Estimated by a model fitted to DFT

sodium arsenide (0001)/gallium antimonide (111)A interface by ML-r2SCAN+rVV10 -> work of separation (WoS) 0.71 J/m^2
FeAl₃Si₂(001)/indium phosphide (100) interface by ML-r2SCAN+rVV10 (remark: this method failed a lab check: work of separation) -> work of separation (WoS) 2.34 J/m^2